Estimated by a model fitted to DFT

## m-ZrO₂, complex of a Mg atom occupying a Zr lattice site and a Mo atom occupying a Zr lattice site
ML-predicted DFT-HSE06 results
remark: shallow levels aren't counted
transition level above valence band (-2/-3): 4.89 eV

## anatase TiO₂ (space group I4₁/amd), complex of an Al atom occupying a Ti lattice site and a Sn atom occupying a Ti lattice site
estimated DFT-HSE06 results
binding energy (positive if they attract) (between neutral defects): 0.08 eV

## BN (space group F4̄3m), complex of a K atom occupying a B lattice site and a B vacancy
estimated DFT-HSE06 results
remark: shallow levels aren't counted
transition level below conduction band (-2/-3): 1.92 eV

## ordered Hf₀.₅Zr₀.₅O₂ (space group Pc), complex of a F atom occupying an O lattice site and an interstitial Cu atom, ordered arrangement of the alloy atoms
surrogate DFT-HSE06 results
binding energy (positive if they attract) (F_O(+1) + Cu_i(+1) → F_O–Cu_i(+2)): -0.05 eV

## rhombohedral LaAlO₃, complex of antisite La on the O sublattice and a Lu atom occupying a La lattice site
surrogate DFT-HSE06 results
binding energy (positive if they attract) (La_O(+5) + Lu_La(0) → La_O–Lu_La(+5)): 0.61 eV

## GaSb-I, complex of a Mg atom occupying a Ga lattice site and a Zr atom occupying a Ga lattice site
ML-estimated DFT-HSE06 results
binding energy (positive if they attract) (Mg_Ga(-1) + Zr_Ga(+1) → Mg_Ga–Zr_Ga(0)): 0.24 eV

## diamond-cubic Ge (space group Fd3̄m), complex of substitutional Bi and an interstitial Fe atom
surrogate DFT-HSE06 results
binding energy (positive if they attract) (Bi_Ge(+1) + Fe_i(0) → Bi_Ge–Fe_i(+1)): 0.05 eV

## zinc-blende GaP, Hf hopping between interstitial positions, 1+ charge state
ML-estimated DFT-r2SCAN results
migration barrier: 1.75 eV

## zircon-type HfSiO₄, Sc hopping between interstitial positions, 3+ charge state
ML-predicted DFT-r2SCAN results
migration barrier: 0.83 eV

## bixbyite Y₂O₃, Cl hopping between interstitial positions, 1- charge state
estimated DFT-HSE06 results
migration barrier: 1.54 eV

## wurtzite AlN (space group P6₃mc), complex of a C atom occupying an Al lattice site and a N vacancy
estimated DFT-HSE06 results
remark: shallow levels aren't counted
transition level above valence band (-1/-2): 4.51 eV

## β-Ga₂O₃, complex of an interstitial Ni atom and a native O interstitial
ML-estimated DFT-HSE06 results
binding energy (positive if they attract) (Ni_i(0) + O_i(-2) → Ni_i–O_i(-2)): 0.78 eV

## MgO (space group Fm-3m), Mn on Mg's site next to interstitial H
ML-estimated DFT-HSE06 results
remark: shallow levels aren't counted
transition level above valence band (0/-1): 4.94 eV

## ordered zinc-blende In₀.₅Ga₀.₅As, Nb hopping between interstitial positions, 2+ charge state
ML-estimated DFT-r2SCAN results
migration barrier: 1.16 eV

## 4H-SiC (space group P63mc), As on C's site next to Mg on Si's site
ML-estimated DFT-HSE06 results
binding energy (positive if they attract) (As_C(+1) + Mg_Si(+1) → As_C–Mg_Si(+2)): 0.41 eV

## c-In₂O₃, complex of a Ca atom occupying an In lattice site and a Li atom occupying an In lattice site
ML-estimated DFT-HSE06 results
binding energy (positive if they attract) (Ca_In(-1) + Li_In(+1) → Ca_In–Li_In(0)): 1.3 eV

## C (space group Fd-3m), Fe migration by the vacancy mechanism, diamond-cubic, on C's site, paired with a vacancy of C, charge +1
ML-DFT-r2SCAN results
migration barrier: 7.98 eV

## alpha-Al₂O₃, complex of an As atom occupying an Al lattice site and a Ge atom occupying an Al lattice site
surrogate DFT-HSE06 results
remark: shallow levels aren't counted
transition level above valence band (+3/+2): 3.24 eV

## beta-Si₃N₄, complex of a C atom occupying a Si lattice site and a Zr atom occupying a Si lattice site
ML-predicted DFT-HSE06 results
remark: shallow levels aren't counted
transition level above valence band (0/-1): 3.55 eV

## α-quartz SiO2 (space group P3221), K on Si's site next to a vacancy of Si
ML-estimated DFT-HSE06 results
remark: shallow levels aren't counted
transition level above valence band (+1/0): 1.48 eV

## LiTaO3 (space group R3c), S migration by the interstitial mechanism, rhombohedral, charge 0
surrogate DFT-HSE06 results
migration barrier: 0.78 eV

## zinc-blende GaAs, complex of a Cu atom occupying a Ga lattice site and a Mg atom occupying a Ga lattice site
estimated DFT-HSE06 results
binding energy (positive if they attract) (Cu_Ga(0) + Mg_Ga(-1) + h⁺ → Cu_Ga–Mg_Ga(0)): 0.16 eV

## ferroelectric orthorhombic HfO₂, complex of an In atom occupying a Hf lattice site and a La atom occupying a Hf lattice site
surrogate DFT-HSE06 results
binding energy (positive if they attract) (Fermi level at mid-gap): -0.09 eV

## cubic BAs, complex of a Sb atom occupying a B lattice site and a Si atom occupying an As lattice site
surrogate DFT-HSE06 results
binding energy (positive if they attract) (Fermi level at the valence band's top): 1.38 eV